Properties predicted by machine learning for materials that may not exist (not calculations).

Calculations on In₂Te₃O₁₂ (Pbcn) with ML-r2SCANh yield an electronic permittivity of 3.2.
Calculations on Pd(001) on KBr(110) (rock salt structure) with ML-r2SCAN+rVV10 with HSE06 band edges yield an electron barrier of 2.4 eV.
Calculations on a MoY₃N₅(101) slab (I4/mcm) with ML-r2SCAN yield an ionization potential of 4.4 eV.
With ML-r2SCAN with HSE06 band edges, we obtain for a scandium monogermanide/zinc oxide (10-10) stack (remark: this method failed a lab check) an electron barrier of -0.3 eV.
With ML-r2SCAN, we obtain for the (0001) surface of CsLi2As (P-3) a surface energy of 0.2 J/m².
With ML-r2SCAN, we obtain for Al₂Mg₄Th (P4₂/mnm) a bulk modulus of 56 GPa.
With ML-r2SCAN+rVV10, we obtain for Mn₆Na₂TlCsTe₈ (Pmc2₁) a shear modulus of 10 GPa.
Calculations on SnPt₆Ba₂B (R-3m) with ML-r2SCAN yield a bulk modulus of 117 GPa.
Calculations on a selenium antisite on the thallium site in AlTlSe₂ (I4/mcm) with ML-r2SCAN+rVV10 with HSE06 band edges (remark: further charges may be stable) yield a transition level above valence band (0/-1) of 0.4 eV.
With ML-r2SCAN+rVV10, we obtain for non-crystalline Al₀.₄₇P₀.₂₅Mg₀.₁₇La₀.₁₁O₁.₆₆₅ (remark: a learned potential made the glass) a Young's modulus of 95 GPa.
Calculations on Sn₇Mg₆O₂₀ (P-1) with ML-r2SCAN yield a static dielectric constant of 12.
Calculations on In0.25Ga0.75Sb/In0.875Al0.125As on AlSb(001) with ML-HSE06 with spin–orbit coupling (remark: this method failed a lab check) yield an electron barrier from the first layer into the second of -0.6 eV.
With ML-HSE06, we obtain for Zn on Co's site in Zn2CoO4 (Imma) (remark: further charges may be stable) a transition level above valence band (0/-1) of 0.3 eV.
With ML-TASK, we obtain for VNbO₅ (Pmn2₁) a predicted band gap of 2.6 eV.
Calculations on a-Fe₀.₄₇Zr₀.₂₂Mg₀.₀₈B₀.₂₃ with ML-r2SCAN (remark: a learned potential made the glass) yield a density of 6.3 g/cm³.
Calculations on a La₂CO(001) slab (I4₁/amd) with ML-r2SCAN yield a work function of 2.1 eV.